Calculated results with some random noise added

| crystal | space group | system | functional | remark | result |
|---|---|---|---|---|---|
| InGaZnO4 (IGZO) | P2/m, No. 10 | O self-interstitial, an ordered alloy | approximate HSE | - | transition level below conduction band (+1/0) 2.37 eV |
| monoclinic HfO2 | P21/c | In on Hf's site next to Sc on Hf's site | approximate HSE | - | transition level below conduction band (0/-1) 5.79 eV |
| MgO | Fm-3m | B on Mg's site next to a vacancy of O | approximate HSE | B_Mg–v_O can rearrange into a lower defect | transition level below conduction band (0/-1) 0.21 eV |
| tetragonal SrTiO3 | I4/mcm | La on Sr's site next to Mg on Ti's site | approximate HSE | sensitive to the host's soft mode; the perfect host can distort, which the reference lacks; the host may rearrange around La_Sr–Mg_Ti(+1) | transition level below conduction band (+1/-1) 2.36 eV |